In place of calculations or measurements, all entries below give a machine-learned model's estimate of what the named method would yield. Some random noise has been added.

The short answer is that the surrogate r2SCAN+rVV10 work of adhesion (energy per area to part the interface into relaxed surfaces, leaving the impurity where the energy is lower) for a film of Sb (0001) on monazite-type LaPO4 (010) with hydrogen at an areal density of 5.4 nm^-2 at the interface (remark: this method failed a lab check: a work of adhesion's change between two substrates) is 0.3 J/m².
According to surrogate r²SCAN, the work of separation (relaxed, with the impurity staying on whichever surface gives the lower energy) for Os (0001) on B-terminated aluminium diboride-type NbB2 (0001) with 0.56 ML of carbon between them (remark: not checked against measurements) equals 2.4 J/m².
We consider the Cu (111)/N-terminated TaN (10-12) (tungsten carbide type) interface after the addition of 9.7e14 atoms/cm² of oxygen (remark: this method has passed no lab check, and failed one on pairs that react), for which the surrogate r2SCAN+rVV10 work of separation (relaxed separated slabs minus the joined interface, per unit area, with the impurity on its preferred side) is 0.82 J/m².
For the La (111)/fluorite-type CaF2 (110) interface after the addition of 1.50 ML of titanium (remark: this method failed a lab check: a work of adhesion's change between two substrates), we find the surrogate r2SCAN+rVV10 work of separation to be 1.0 J/m².
The surrogate r2SCAN+rVV10 functional places the relaxed separation work for an interface holding 12.5 nitrogen atoms per square nanometre between Ag (111) and Ti-terminated Mn5Si3-type Ti5Si3 (0001) (remark: this method has passed no lab check, and failed one on pairs that react) at about 0.96 J/m².
Evaluating the relaxed separation work for a film of Rh (001) on spinel-type ZnGa2O4 (001) with an amount of sulfur equivalent to 0.30 ML at the interface (remark: not checked against measurements) with surrogate r²SCAN gives 0.07 J/m².
Property: relaxed separation work (lower of the values for leaving the impurity on the film or on the substrate); system: rutile-type OsO2 (110) covered first with 11.6 chlorine atoms per square nanometre and then with Ir (111) (remark: not checked against measurements); surrogate r²SCAN value: 1.5 J/m².
We consider the Ag (111)/TaN (001) (rock salt type) junction incorporating oxygen at 0.44 monolayer coverage (remark: this method has passed no lab check, and failed one on pairs that react), for which the surrogate r2SCAN+rVV10 work of separation is 1.27 J/m².
Checked the surrogate r2SCAN+rVV10 film-substrate work of separation (including relaxation, with the impurity remaining on the surface where it is more stable) for Nb (110) in contact with rock salt-type LiF (110) across an interface containing a sheet density of 7.5e14 oxygen atoms per cm² (remark: this method failed a lab check: a work of adhesion's change between two substrates) and got 0.61 J/m².
The surrogate r²SCAN interfacial work of separation (both surfaces relaxed, impurity retained by the one that binds it more strongly) for the Pt (111)/Ga2O3 (100) (β-gallia type) interface with boron at a coverage of 1/2 ML (remark: not checked against measurements) is 1.1 J/m².
Surrogate r²SCAN | the Nb (110)-on-ilmenite-type MgTiO3 (10-14) interface carrying carbon impurities at 1.1e15 cm⁻² (remark: not checked against measurements) | relaxed interfacial work of separation | 0.28 J/m²
Q: What is the surrogate r²SCAN work of separation for the RuAl (110)-on-WC-terminated ζ-Fe2N-type W2C (110) interface carrying 7.5e14 atoms/cm² of silicon (remark: not checked against measurements)? A: about 3.0 J/m².
Within the surrogate r2SCAN+rVV10 approximation, the interfacial work of separation (both surfaces relaxed, impurity retained by the one that binds it more strongly) for Co (0001)/TiO2 (100) (rutile type) with an amount of oxygen equivalent to 0.13 ML between film and substrate (remark: this method failed a lab check: a work of adhesion's change between two substrates) takes the value 0.9 J/m².
Our surrogate r2SCAN+rVV10 estimate of the relaxed interfacial work of separation for rock salt-type NaCl (001) covered first with 6.5e14 hydrogen atoms per square centimetre and then with Au (001) (remark: this method failed a lab check: a work of adhesion's change between two substrates) is about 0.4 J/m².
If you need the relaxed interfacial work of separation for Nb (110) deposited over carbon impurities at 1.1e15 cm⁻² on ζ-Fe2N-type Mo2C (111) (remark: not checked against measurements), surrogate r²SCAN gives 2.9 J/m².
For an overlayer of In (101) on TiSi-terminated Mn5Si3-type Ti5Si3 (0001) with a sheet density of 6.3e14 zirconium atoms per cm² at the buried interface (remark: this method has passed no lab check, and failed one on pairs that react), the surrogate r2SCAN+rVV10 relaxed work of separation (impurity left on the energetically preferred surface) is 2.9 J/m².
For the Ru (0001)/tugarinovite-type MoO2 (010) interface with 8.7e14 atoms/cm² of sulfur (remark: this method has passed no lab check, and failed one on pairs that react), we find the surrogate r2SCAN+rVV10 relaxed interfacial work of separation to be 0.4 J/m².
